Predictions of a model fitted to DFT for known or invented materials:

[ML-r²SCAN] Y2CuZn3 [R-3m]: bulk modulus = 81 GPa
[ML-r2SCAN with HSE06 band edges] trigonal Al6ZnSiP8 [P3m1], hydrogen at an interstitial site (H_i) (remark: further charges may be stable): transition level above valence band (0/-1) = 1.31 eV
[ML-r²SCAN] a-SiScYOx (Si:Sc:Y = 64:25:11) (remark: a learned potential made the glass): formation energy = -3.18 eV/atom
[ML-r²SCAN] rhombohedral W15O50P2 [R-3] (remark: without LO-TO splitting): highest zone-center phonon = 1219 cm⁻¹
[ML-r2SCAN+rVV10] monoclinic In3AlY4Ba8S20 [C2/c]: formation energy = -2.10 eV per atom
[ML-r²SCAN] crystalline TaAlN2 on top of ZrO2 (remark: a learned potential made the glass; this method failed a lab check): effective work function = 3.90 eV
[ML-r²SCAN] cubic calcium (Ca) [Im-3m], dilute solid solution of molybdenum: heat of solution from its element = 1.84 eV
[ML-r2SCAN+rVV10] a-WTaOx (W:Ta = 83:17) (remark: a learned potential made the glass): density = 5.60 g/cm³
[ML-r2SCAN+rVV10] tetragonal potassium barium iridium boride K3Ba2Ir6B6 [I4/mmm]: formation energy = -0.41 eV per atom
[ML-r2SCAN+rVV10] monoclinic Ge6Te3Se2S [Pm]: formation energy = -0.10 eV per atom
[ML-RPBE] triclinic palladium boride Pd13B2 [P-1], (110) surface: work function = 4.54 eV
[ML-r²SCAN] ErInS2 [P-1]: electronic permittivity = 8.4
[ML-r²SCAN] a-Ge-Ti-O-N (cation ratio Ge:Ti = 80:20, N/(N+O) = 0.1) (remark: a learned potential made the glass): formation energy = -2.11 eV/atom
[ML-HSE06 with spin-orbit coupling where it matters, over all directions] triclinic SrBaGe2F12 [P1]: electron effective mass = 0.64 electron masses
[ML-r2SCANh] rhombohedral sodium antimonate (NaSbO3) [R-3]: static dielectric constant = 7.2
[ML-r2SCAN+rVV10] a-In–As–Se (52 at.% In, 25 at.% As and 23 at.% Se) (remark: a learned potential made the glass): formation energy = -0.32 eV/atom
[ML-r2SCAN on a learned potential's paths] tetragonal indium aluminum phosphide InAlP2 [P-4m2], aluminum diffusing interstitially, ion charge: 3, path: the easiest: migration barrier = 1.60 eV
[ML-r²SCAN] orthorhombic nickel hafnium oxide NiHf2O5 [Cmcm], (130) surface: ionization energy = 5.48 eV
[ML-HSE06 with spin–orbit coupling] GaAs–AlGaSb (Al fraction 0.25) heterointerface on GaSb(001) (remark: this method failed a lab check): electron barrier from the first layer into the second = 0.96 eV
[ML-r2SCAN+rVV10] amorphous Ti41Al35Ta24 oxide (remark: a learned potential made the glass): Young's modulus = 121 GPa
[ML-HSE] orthorhombic thallium copper sulfide TlCuS [Pnma], interstitial sulfur (S_i) (remark: further charges may be stable): transition level above valence band (0/-1) = 0.64 eV
[ML-HSE06 with spin–orbit coupling] InAlN (In fraction 0.3125)–AlGaN (Al fraction 0.5625) heterointerface on GaN(0001) (remark: this method failed a lab check): hole barrier from the first layer into the second = 0.34 eV
[ML-r²SCAN] rhombohedral Lu8GeO3N4 [R-3m]: bulk modulus = 161 GPa
[ML-r²SCAN] MgPd12Ga3 [P4/mmm]: bulk modulus = 167 GPa